Surrogate-model predictions

crystal & space group & case & theory & association energy (energy released on pairing) for Va$_{Ga}^{2-}$ + Cu$_{i}^{1+}$ ⇌ (Va$_{Ga}$-Cu$_{i}$)$^{1-}$ [eV] \\
\hline
wurtzite gallium(III) nitride & #186 & Cu-vacancy pair (Cu$_{i}$–Va$_{Ga}$) & estimated HSE & 3.94 \\